Estimated by a model fitted to DFT

zinc-blende ZnS (space group F-43m), Si substituting for Zn next to the N_S substitutional defect / surrogate HSE06 / binding energy (positive if they attract) (between neutral defects): 3.16 eV
crystalline InGaZnO4, with Ga and Zn ordered in rows, Nb replacing a Zn atom next to a Mn atom at an interstitial site / ML-predicted HSE06 / energy released by the reaction Nb_Zn(+1) + Mn_i(+1) → Nb_Zn–Mn_i(+2): 0.3 eV
h-BN, C occupying one B site adjacent to one Cu atom in an interstitial position / surrogate HSE06 (remark: shallow levels aren't counted) / position of the +1/0 level above the VBM: 2.83 eV
zircon-type HfSiO4, K on Si's site next to Se on O's site / ML-predicted HSE06 / binding energy for all-neutral constituents: 3.93 eV